README: all listed values are machine-learned estimates of what the stated method would give and should not be cited as calculations or measurements. Some random noise has been added.

[ML-HSE06] The trapping energy (energy released when the neutral cluster binds one more neutral interstitial) for the vacancy-dopant cluster NV in diamond-cubic Ge after capturing an extra palladium atom between lattice sites is about 3.1 eV.
The work of separation that ML-r²SCAN+rVV10 assigns to the interface between ruthenium(0001) and BaO-terminated cubic perovskite-type barium zirconate (001) containing carbon at a coverage of 0.59 ML (remark: this method failed a lab check: a work of adhesion's change between two substrates) is 1.4 J/m^2.
We report the ML-r2SCAN segregation energy (best interface site versus semiconductor bulk, negative values favour pile-up) for an interface between tantalum digermanide (CrSi2 type) and silicon(001) containing a single chromium interstitial (remark: an idealized interface) as -2.00 eV.
ML-HSE06 predicts the pairing energy (neutral defects, energy released on pairing) for Se on F's site next to interstitial Pd in CaF2 (Fm-3m) to be 5.89 eV.
This section concerns silver(111) bonded to pseudobrookite-type tantalum(V) nitride (110) with carbon at a dose of 4.4e14 cm^-2 in between (remark: this method failed its lab check), whose relaxed work of separation (cost per unit area of detaching the film, with the impurity on the more favourable face) in ML-r²SCAN+rVV10 is 1.2 J/m^2.
In the ML-r2SCAN description of potassium(110) deposited over nitrogen at 10.1 atoms per nm² on Co2Si-type dinickel silicide (100) (remark: not checked against measurements), the relaxed separation energy per unit area is 1.0 J/m^2.
The table lists the ML-HSE06 complex binding energy for neutral pair from neutral constituents (isolated defects minus complex) for the Ta_i–As_Ge center in zinc blende Si0.5Ge0.5 (ordered alloy) as 0.26 eV.
System: Naᵢ-Fᵢ in Ge; functional: ML-HSE06; binding energy (positive if they attract) (between neutral defects): 1.23 eV.
What does ML-HSE06 give for the binding energy of the complex (neutral defects, isolated defects minus complex) of a H interstitial paired with Au substituting for In (H(i)–Au(In)) in CuAu-I ordered In0.5Ga0.5As (P-4m2, ordered alloy phase)? 1.37 eV.
The segregation energy obtained with ML-r2SCAN for the lanthanum (fcc)/silicon(110) heterointerface hosting one copper atom in an interstitial position (remark: an idealized interface) is -2.20 eV.
Property: minimum segregation energy (interface minus semiconductor interior, at the most favourable site); system: substitutional aluminum on the Si site at the buried interface of La5Si3 (relaxed from COD 1531377)-covered SiGe(001) (remark: an idealized interface); ML-r2SCAN value: -0.9 eV.
The ML-HSE06 data give the binding energy E_b (positive = bound) for neutral defects for the palladium–yttrium complex (Pd_Ge–Y_Ge) in zinc-blende Si0.5Ge0.5 (ordered alloy) as 1.0 eV.
The ML-r²SCAN+rVV10 relaxed interfacial work of separation for the gold(001)/rock salt-type titanium nitride (001) boundary decorated with 7.5 atoms/nm² of chlorine (remark: this method has passed no lab check, and failed one on pairs that react) is 0.7 J/m^2.
The ML-r2SCAN number for the segregation energy (energy change on moving the dopant from inside the semiconductor to its most stable interface site) of boron on a host lattice site at the interface between Ti2Pd and silicon(110) (remark: an idealized interface) is -1.6 eV.
In ML-r2SCAN, the dopant segregation energy associated with a single sodium interstitial at the buried interface of Hf0.6Mg0.4O1.6-covered silicon(001) (remark: an idealized interface; a learned potential made the glass) is about -3.4 eV.
For Sn_Si-Ga_Si in Si, we find the ML-HSE06 binding energy E_b (neutral defects, positive if bound) to be 0.6 eV.
Within ML-r²SCAN+rVV10, the relaxed separation work for the potassium(110)/N-terminated ε-Fe2N-type ditantalum nitride (0001) interface with a sheet density of 1.7e14 magnesium atoms per cm² (remark: this method has passed no lab check, and failed one on pairs that react) comes to 1.0 J/m^2.
Note on osmium(0001) deposited over nitrogen at 11.7 atoms per nm² on B-terminated aluminium diboride-type scandium diboride (0001) (remark: not checked against measurements): interfacial work of separation (both surfaces relaxed, impurity retained by the one that binds it more strongly) with ML-r2SCAN is 1.17 J/m^2.
